Predictions of a model fitted to DFT for known or invented materials (not calculations):

- ordered W0.5Mo0.5Se2 (No. 35), P atom occupying a Se lattice site (PSe), growth conditions giving the lowest defect formation energy: ML-r2SCAN+rVV10 with HSE06 band edges (remark: further charges may be stable) defect formation energy at mid-gap 0.53 eV
- cubic InP(110)/tetragonal BiOI(001) interface: ML-r2SCAN+rVV10 with HSE06 band edges barrier height for holes going from InP to BiOI 1.58 eV
- junction between AlxGa1−xN (x = 0.0625) and InxAl1−xN (x = 0.1875), (10−10) orientation, at the in-plane lattice constant of Al0.125Ga0.875N: ML-HSE06+SOC (remark: this method failed a lab check) barrier height for electrons going from Al0.0625Ga0.9375N to In0.1875Al0.8125N 0.17 eV
- YZn2 intermetallic (No. 194), (10-10) face: ML-r2SCAN WF 3.19 eV
- interface between CuPd(110) and K-terminated KMgF3(001): ML-r2SCAN+rVV10 with HSE06 band edges Schottky barrier to the conduction band 5.57 eV
- double-layer KF(H2O)2: ML-r2SCAN+rVV10 (remark: this method failed a lab check) reversible work of separation per unit interface area 0.563 J/m^2
- NiPd2 intermetallic (No. 71), (110) face: ML-RPBE energy of adsorption of CO (GGA-RPBE) -1.36 eV
- In0.5Ga0.5As0.9375Sb0.0625/GaSb on Al0.5Ga0.5As0.25Sb0.75(001): ML-HSE06+SOC (remark: this method failed a lab check) barrier height for electrons going from In0.5Ga0.5As0.9375Sb0.0625 to GaSb 0.87 eV